Values estimated by a neural network for possibly hypothetical materials:

According to ML-r2SCAN meta-GGA, ZrSc3Mg4 [P4/mmm] has a fraction of daylight transmitted by a 10-nm-thick film of 27.2 %.
At the ML-r2SCAN meta-GGA level, orthorhombic GaZrCu₁₀ [Pmmm, orthorhombic] shows a fraction of daylight transmitted by a 10-nm-thick film of 27.8 %.
At the ML-r2SCAN meta-GGA level, orthorhombic TcIn₂Au [Amm2, orthorhombic] shows a fraction of daylight transmitted by a 10-nm-thick film of 24.3 %.
According to ML-r2SCAN meta-GGA, orthorhombic Ba₄Nd₅Y₁₀Mg₆ [Pmmn, orthorhombic] has a fraction of daylight transmitted by a 10-nm-thick film of 32.0 %.
At the ML-r2SCAN meta-GGA level, Ti2Al40ReRu12 [Pmma] shows a fraction of daylight transmitted by a 10-nm-thick film of 21.8 %.
According to ML-r2SCAN meta-GGA, Cu2Ni4Ir3Pt3 [P4/mmm] has a fraction of daylight transmitted by a 10-nm-thick film of 15.2 %.
At the ML-r2SCAN meta-GGA level, ErZn2 [P63/mmc] shows a fraction of daylight transmitted by a 10-nm-thick film of 31.7 %.
At the ML-r2SCAN meta-GGA level, tetragonal Pd₅Ni₄Ge₄ [I4/m, tetragonal] shows a fraction of daylight transmitted by a 10-nm-thick film of 27.6 %.
According to ML-r2SCAN meta-GGA, tetragonal Ca₂PdPt₄Ge₃ [P4̄m2, tetragonal] has a fraction of daylight transmitted by a 10-nm-thick film of 32.3 %.
At the ML-r2SCAN meta-GGA level, hexagonal Sc₂PtAs₂ [P6₃mc, hexagonal] shows a fraction of daylight transmitted by a 10-nm-thick film of 25.9 %.
According to ML-r2SCAN meta-GGA, monoclinic Mg₃NbGa₃ [C2/m, monoclinic] has a fraction of daylight transmitted by a 10-nm-thick film of 20.1 %.
At the ML-r2SCAN meta-GGA level, orthorhombic La₂Rh₃GaSi₄ [Pnnm, orthorhombic] shows a fraction of daylight transmitted by a 10-nm-thick film of 32.5 %.